W5Se4S6 (R3m); ML-r²SCAN (remark: without LO-TO splitting); ω_max(Γ) 438 cm^-1
SrBi4O8(011) surface (P-1, No. 2), from the bulk band edges; ML-r²SCAN; E_vac − E_VBM 4.6 eV